Formula, Symmetry, Case, Theory, Remark, Result
orthorhombic NbHfSb (210), #62, -, ML-r2SCAN, -, surface formation energy 1.4 J m-2
orthorhombic SnSr3OSe4, #26, -, ML-r2SCANh, without LO-TO splitting, highest phonon wavenumber at q = 0 (without LO–TO splitting) 485 cm⁻¹
hexagonal ZrHf3N4, #194, "pair of Hf_Zr and Zr_Hf antisite defects, charge: 0", ML-r2SCAN, -, formation energy of a close antisite pair 0.0 eV
Ba4Ti3O10, Fmm2, "S on Ba's site, in the growth that favours it most", ML-r2SCAN with HSE06 band edges, further charges may be stable, formation energy (EF = Eg/2) 2.6 eV
GdPdPO6, P312, -, ML-r2SCAN, without LO-TO splitting, highest phonon wavenumber at q = 0 (without LO–TO splitting) 816 cm⁻¹
orthorhombic AgRbSe4, #19, selenium-site fluorine, ML-HSE06, further charges may be stable, (0/-) charge transition level above the VBM 0.8 eV
two-layer Pd2PTe2, -, -, ML-r2SCAN+rVV10, this method failed a lab check, work of separation W_sep 0.43 J m-2
tetragonal SrCl2 (strontium dichloride), #139, -, ML-HSE06, -, estimated energy gap 6.4 eV
orthorhombic Pd4Ca3P4, #47, -, ML-r2SCAN, -, plasma energy 3.4 eV
orthorhombic Pd6Bi2Zn5S2, #71, -, ML-r2SCAN, -, plasma energy 3.7 eV
Hf5Ge3/SiGe(001), -, -, ML-r2SCAN with HSE06 band edges, this method failed a lab check, ΦBn 0.6 eV
P4/mmm Ba2Nb5O9(001) on I-42d ZnGeP2(100), -, -, ML-r2SCAN+rVV10, this method failed a lab check, W_sep 1.0 J m-2
"cubic GaAs(110) with an orthorhombic Sr3As4(110) overlayer, coincidence cell 2", -, -, ML-r2SCAN+rVV10 with HSE06 band edges, -, valence band offset (Sr3As4 relative to GaAs) 0.0 eV
orthorhombic B2HfO5, #62, -, ML-r2SCAN, -, static dielectric constant 10
tetragonal AuLi8 (211), #139, -, ML-r2SCAN, -, WF 2.9 eV
CuZn(110)/WO3(001) (monoclinic tungsten trioxide structure), -, -, ML-r2SCAN+rVV10 with HSE06 band edges, -, ΦBn 0.2 eV
C2/c Nb2O5(100) on P4/mmm Ca3BN3(110), -, -, ML-r2SCAN+rVV10 with HSE06 band edges, -, valence band offset (Nb2O5 relative to Ca3BN3) -3.3 eV
"a-Al2O3 with a SbSn metal gate, with 7 O/nm² at the interface", -, -, ML-r2SCAN, a learned potential made the glass, unrelaxed W_sep 2.2 J m-2
L10 NbIr(101) on top of hexagonal BN(0001), -, -, ML-r2SCAN+rVV10, this method failed a lab check, W_sep 0.6 J m-2
"AlxGa1−xSb (x = 0.9375)/GaSb, (001) orientation, at the in-plane lattice constant of Zn0.125Cd0.875Se", -, -, ML-HSE06 + spin-orbit coupling, this method failed a lab check, conduction band offset (GaSb relative to Al0.9375Ga0.0625Sb) -0.2 eV
Zn0.25Cd0.75Te/Hg0.25Mg0.75Te on CdTe(001), -, -, ML-HSE06 + spin-orbit coupling, this method failed a lab check, conduction band offset (Hg0.25Mg0.75Te relative to Zn0.25Cd0.75Te) 0.2 eV
largely disordered Sc3Ru on amorphous HfO2 with 2 O/nm² between them, -, -, ML-r2SCAN, a learned potential made the glass, unrelaxed W_sep 4.4 J m-2
Cr3Si on GaN(000-1), -, -, ML-r2SCAN with HSE06 band edges, this method failed a lab check, ΦBn 0.6 eV
tetragonal Bi2CaSrCs2 (112), #115, -, ML-r2SCAN+rVV10, -, surface formation energy 0.4 J m-2
monoclinic IrNi5 (001), #12, -, ML-r2SCAN, -, WF 4.6 eV
"InxGa1−xP (x = 0.9375)/Zn0.375Mg0.625Se0.875Te0.125, (001) orientation, at the in-plane lattice constant of CdTe", -, -, ML-HSE06 + spin-orbit coupling, this method failed a lab check, conduction band offset (Zn0.375Mg0.625Se0.875Te0.125 relative to In0.9375Ga0.0625P) 0.8 eV
Mn3S2O8, P4332, (210) surface, ML-r2SCAN+U, -, ionization potential (IP) 6.2 eV
ML BiOCl contacted by VTe2, -, -, ML-r2SCAN+rVV10, -, unrelaxed work of adhesion 0.2 J m-2
orthorhombic MnRa2Si2O7, #44, -, ML-HSE06, -, high-frequency dielectric constant 2.9
Li2CaMnCl6, R3, -, ML-r2SCAN+U, -, hole effective mass mh* 9 m₀
orthorhombic ZnRuNiPt, #47, -, ML-r2SCAN, -, E_form -0.1 eV atom⁻¹
trigonal ZrCr2O8, #164, -, ML-r2SCAN, without LO-TO splitting, highest phonon wavenumber at q = 0 (without LO–TO splitting) 1073 cm⁻¹